Machine-learning estimates, not calculations

Fd-3m LuIr2(110) on Cmc21 Si2N2O(110) by surrogate r2SCAN+rVV10 (remark: this method failed a lab check: work of separation) → work of separation 2.39 J/m²
P6/mmm LaCu2(10-11) on Pnma IrGe(001) by surrogate r2SCAN+rVV10 → work of separation 2.95 J/m²
LaOCl (001) covered by V3B4 (001) by surrogate r2SCAN+rVV10 (remark: this method failed a lab check: work of separation) → work of separation 1.03 J/m²
Sb2Te2Se (0001) covered by ZrRh3 (111) by surrogate r2SCAN+rVV10 (remark: this method failed a lab check: work of separation) → work of separation 1.73 J/m²
Fm-3m Rh(100) on F-43m CdS(100) by surrogate r2SCAN+rVV10 (remark: this method failed a lab check: work of separation) → work of separation 2.82 J/m²
I4/mmm TiH2(101) on 6H SiC(0001)A by surrogate r2SCAN+rVV10 (remark: this method failed a lab check: work of separation) → work of separation 3.15 J/m²
AuSn (0001) covered by hexagonal C (0001) by surrogate r2SCAN+rVV10 → work of separation 0.44 J/m²
Pm-3m TbZn(100) on Im-3m Fe(100) by surrogate r2SCAN+rVV10 → work of separation 3.24 J/m²
LiZn (111) covered by TaO2 (110) by surrogate r2SCAN+rVV10 → work of separation 1.31 J/m²
ErNiSb (110) covered by Pt (111) by surrogate r2SCAN+rVV10 (remark: this method failed a lab check: work of separation) → work of separation 3.5 J/m²
HoTl (110) covered by PdCu3 (111) by surrogate r2SCAN+rVV10 → work of separation 2.8 J/m²
interface between In (101) and α-cristobalite-structured SiO2 (111) by surrogate r2SCAN+rVV10 (remark: this method failed a lab check: a work of adhesion's change between two substrates) → work of separation 0.53 J/m²
Hf2Si (001) covered by Nb3S4 (10-10) by surrogate r2SCAN+rVV10 → work of separation 2.7 J/m²
V2O5 (001) covered by Rb2SnCl6 (111) by surrogate r2SCAN+rVV10 → work of separation 0.2 J/m²
TiO2 (101) (P42/mnm) covered by SrGa4 (103) by surrogate r2SCAN+rVV10 (remark: this method failed a lab check: work of separation) → work of separation 0.96 J/m²
ZnWO4 (010) covered by Rh (100) by surrogate r2SCAN+rVV10 (remark: this method failed a lab check: work of separation) → work of separation 1.19 J/m²
LaZn5 (10-10) covered by ZrTe (10-10) by surrogate r2SCAN+rVV10 → work of separation 1.39 J/m²
interface between Ir (001) and Ti-terminated Ti2SnC (0001) by surrogate r2SCAN+rVV10 (remark: this method has passed no lab check, and failed one on pairs that react) → work of separation 6.81 J/m²
rhombohedral BaTiO3 (11-20) covered by KMgH3 (110) by surrogate r2SCAN+rVV10 → work of separation 2.08 J/m²
CdO (100) covered by Mo5Ge3 (100) by surrogate r2SCAN+rVV10 (remark: this method failed a lab check: work of separation) → work of separation 2.05 J/m²
LaAsTe (001) covered by Ga (111) by surrogate r2SCAN+rVV10 (remark: this method failed a lab check: work of separation) → work of separation 1.03 J/m²
AgTaF6 (001) covered by NbAs (001) by surrogate r2SCAN+rVV10 (remark: this method failed a lab check: work of separation) → work of separation 1.58 J/m²
interface between Ba (110) and Pb-terminated PbTiO3 (100) by surrogate r2SCAN+rVV10 (remark: this method failed a lab check: a work of adhesion's change between two substrates) → work of separation 0.88 J/m²
orthorhombic BaTiO3 (100) covered by Mn2Au (001) by surrogate r2SCAN+rVV10 (remark: this method failed a lab check: work of separation) → work of separation 1.95 J/m²